Calculated results with some random noise added

HfZrO4 (space group Pc), N on O's site next to Ta on Hf's site, an ordered alloy
functional: approximate HSE06 hybrid DFT
(2+/0) level's depth below the conduction band minimum: 4.25 eV

α-Al2O3 (space group R-3c), Si on Al's site next to a vacancy of O
functional: approximate HSE06 hybrid DFT
remark: Si_Al–v_O(-3) can rearrange into a lower defect; Si_Al–v_O can rearrange into a lower defect
(2-/3-) level's depth below the conduction band minimum: 1.08 eV

4H-SiC (space group P63mc), B on Si's site next to Cl on C's site
functional: approximate HSE06 hybrid DFT
(2+/+) level's depth below the conduction band minimum: 0.92 eV

β-Si3N4 (space group P63/m), Al on Si's site next to C on N's site
functional: approximate HSE06 hybrid DFT
(+/0) level's depth below the conduction band minimum: 5.79 eV

HfO2 (space group Pca21), C on O's site next to F on O's site
functional: approximate HSE06 hybrid DFT
(4+/2+) level's depth below the conduction band minimum: 3.02 eV

sinoite (Si2N2O), vacancy–oxygen complex (VN–ON)
functional: approximate HSE06 hybrid DFT
(2+/0) level's depth below the conduction band minimum: 4.67 eV

GaN, calcium–carbon complex (CaGa–CGa)
functional: approximate HSE06 hybrid DFT
(+/0) level's depth below the conduction band minimum: 2.37 eV

zinc-blende GaAs (space group F-43m), Ga on As's site next to In on Ga's site
functional: approximate HSE06 hybrid DFT
(0/-) level's depth below the conduction band minimum: 0.86 eV